{"compound": "Nb3In/gallium phosphide (110) Schottky junction", "method": "ML-r2SCAN", "interface energy E_int [J m-2]": 0.33}